# Learned estimates of DFT results for materials that may not exist

Gd16Bi15CrO48 (P1, #1) by ML-DFT-r2SCAN → largest atomic moment 6.9 μB
Sr6Cu6IrOs2O18 (P2_1/m, #11) by ML-DFT-r2SCAN → log moment slope with log volume 0.35
V2Fe3Pd (P-4m2, #115) by ML-DFT-r2SCAN → interband ε2 (3 eV) 22.4
C4H6FO3Zn (I-42d, #122) by ML-r2SCAN+rVV10 → vibrational free energy (600 K) 123 meV/atom